This document contains no calculations or measurements, only machine-learned estimates of what each named method would give. Some random noise has been added.

Using ML-estimated DFT (r2SCAN), we find that the relaxed work of separation (impurity left on the energetically preferred surface) for an interface holding hydrogen at 6.0 atoms per nm² between Tl (0001) and TiC (001) (rock salt type) (remark: not checked against measurements) is 0.4 J m⁻².
In ML-estimated r2SCAN+rVV10, the relaxed work of separation associated with the interface between Ni (111) and ZrO₂ (111) (baddeleyite structure) containing 8.1 atoms/nm² of phosphorus (remark: this method failed a lab check: a work of adhesion's change between two substrates) is 0.5 J m⁻².
For a system consisting of the Ta (110)/TiN (001) (rock salt type) interface after the addition of sulfur at a coverage of 0.17 ML (remark: this method has passed no lab check, and failed one on pairs that react), the ML-estimated r2SCAN+rVV10 interfacial work of separation (both surfaces relaxed, impurity retained by the one that binds it more strongly) is 1.1 J m⁻².
This section concerns CuZn (110) in contact with La₂O₃ (0001) (A-type sesquioxide type) across an interface containing 6.4e14 atoms/cm² of silicon (remark: not checked against measurements), whose impurity-modified work of separation in ML-estimated DFT (r2SCAN) is 0.8 J m⁻².
According to ML-estimated DFT (r2SCAN), the work of separation after relaxation for the Mo (110)/ScPO₄ (100) (zircon type) stack with boron at 0.82 monolayer coverage between the layers (remark: not checked against measurements) equals 0.23 J m⁻².
As for TaN (110) (rock salt structure) covered first with 7.3 atoms of titanium per square nanometre and then with NiAl (110) (remark: this method has passed no lab check, and failed one on pairs that react), the interfacial work of separation (both surfaces relaxed, impurity retained by the one that binds it more strongly) with ML-estimated r2SCAN+rVV10 comes out at 3.7 J m⁻².
With ML-estimated DFT (r2SCAN), the relaxed film-substrate work of separation for the Ru (0001)/LiF (001) (rock salt type) interface with a sheet density of 6.9e14 boron atoms per cm² (remark: not checked against measurements) is about 0.37 J m⁻².
Going by ML-estimated DFT (r2SCAN), the relaxed film-substrate work of separation for Al₃Sc (111) on IrO₂ (110) (rutile type) with 6.7 atoms/nm² of zirconium between them (remark: not checked against measurements) should be 1.4 J m⁻².
Next is a layer of Ni (111) on a substrate of Si₃N₄ (0001) (β-silicon nitride structure) with a sheet density of 6.0e14 chlorine atoms per cm² sandwiched between them (remark: this method failed its lab check), where ML-estimated r2SCAN+rVV10 puts the work of separation (relaxed separated slabs minus the joined interface, per unit area, with the impurity on its preferred side) at 0.3 J m⁻².
If you need the film-substrate work of separation (including relaxation, with the impurity remaining on the surface where it is more stable) for the Pt (111)-on-Ni₂B (101) (CuAl2 type) interface carrying sulfur at a dose of 4.2e14 cm^-2 (remark: not checked against measurements), ML-estimated DFT (r2SCAN) gives about 1.73 J m⁻².
The ML-estimated r2SCAN+rVV10 functional places the interfacial work of separation for Au (111) on Nb-ended NbB₂ (0001) (aluminium diboride type) with magnesium at 12.0 atoms per nm² between them (remark: this method has passed no lab check, and failed one on pairs that react) at 3.3 J m⁻².
Turning to KBr (001) (rock salt type) covered first with 13.3 phosphorus atoms per square nanometre and then with Tl (0001) (remark: not checked against measurements), the ML-estimated DFT (r2SCAN) interfacial work of separation (both surfaces relaxed, impurity retained by the one that binds it more strongly) amounts to about 0.1 J m⁻².
In ML-estimated DFT (r2SCAN), the work of separation associated with the Al (111)/B-ended VB₂ (0001) (aluminium diboride type) junction incorporating boron at 11.4 atoms per nm² (remark: not checked against measurements) is 1.50 J m⁻².
Note on a film of Cu₃Au (111) on ZrO₂ (101) (tetragonal zirconia structure) with 1.0e15 carbon atoms per square centimetre at the interface (remark: this method failed a lab check: a work of adhesion's change between two substrates): separation energy per unit area (after relaxation, impurity kept on the side that minimizes the energy) with ML-estimated r2SCAN+rVV10 is 0.6 J m⁻².
The predicted relaxed separation work for W (110)/TiC (110) (rock salt type) with fluorine at a coverage of 1/4 ML between film and substrate (remark: this method has passed no lab check, and failed one on pairs that react), using ML-estimated r2SCAN+rVV10, is 3.1 J m⁻².
